Machine-learning estimates (not first-principles results).

Sc3Pd5 (Cmmm, #65) was studied in ML-revTPSS, where its predicted electronic band gap equals 0.00 eV.

Within ML-DFT (r2SCAN), Tm2Ni3CuSi4 (P-4m2, #115) (remark: 4f levels left out) is found to have a predicted electronic band gap of 0.00 eV.

MgCdTeF8 (Pmn21, #31) was studied in ML-DFT (r2SCAN), where its predicted electronic band gap equals 4.95 eV.

Within ML-r²SCAN+rVV10, C3H5N3S (Pm, #6) is found to have a predicted electronic band gap of 3.63 eV.